Estimated by a model fitted to DFT

formula	symmetry	system	functional	remark	result
4H-silicon carbide	P6₃mc	As(Si)-Niᵢ complex	ML-predicted HSE06	-	pair binding energy ((As(Si)–Niᵢ)⁺ formed from As(Si)⁺ + Niᵢ⁰, positive means attraction) 0.09 eV
ferroelectric orthorhombic hafnia	-	B(Hf)-Cd(Hf) complex	ML-estimated HSE06	shallow levels aren't counted	transition level ε(−/3−) measured from the VBM 1.7 eV
alpha-aluminum oxide	-	Fe(Al)-v(O) complex	ML-estimated HSE06	shallow levels aren't counted	transition level ε(−/2−) measured from the VBM 7.07 eV